According to ML-r²SCAN, Al4Mg5Ta in P4/mmm has a reflectivity at 550 nm of 71 %.
At the ML-HSE06 level, Ca3BO3As in P63/mmc shows a predicted minimum direct energy gap of 3.3 eV.